Ca5ZnAl4Si5 (space group P-6m2)
functional: ML-r²SCAN
longitudinal acoustic velocity: 6.71 km/s

CaCrGe2O6 (space group C2/c)
functional: ML-r²SCAN+U
longitudinal acoustic velocity: 6.10 km/s

MnPtIr6 (space group P4/mmm)
functional: ML-r²SCAN
longitudinal acoustic velocity: 5.17 km/s

Ti5ZnSb3 (space group Pm)
functional: ML-r²SCAN
longitudinal acoustic velocity: 5.41 km/s

MgAlInFe2S5 (space group I-42m)
functional: ML-r²SCAN
longitudinal acoustic velocity: 5.17 km/s

Ba6Cd4Ag2SnSe11S2 (space group C2)
functional: ML-r²SCAN+rVV10
longitudinal acoustic velocity: 3.40 km/s

Ca6Sn2P (space group P-62m)
functional: ML-r²SCAN+rVV10
longitudinal acoustic velocity: 4.81 km/s

Ag2HgSnSe2Te2 (space group C2)
functional: ML-r²SCAN+rVV10
longitudinal acoustic velocity: 2.94 km/s

Mn4CrSe8 (space group R-3m)
functional: ML-r²SCAN
longitudinal acoustic velocity: 3.92 km/s

Pd4ZrFe3 (space group Pmmm)
functional: ML-r²SCAN
longitudinal acoustic velocity: 5.02 km/s

Hf3ZrGe2 (space group Fmm2)
functional: ML-r²SCAN
longitudinal acoustic velocity: 4.97 km/s

HfSiIr2 (space group P4/mmm)
functional: ML-r²SCAN
longitudinal acoustic velocity: 4.97 km/s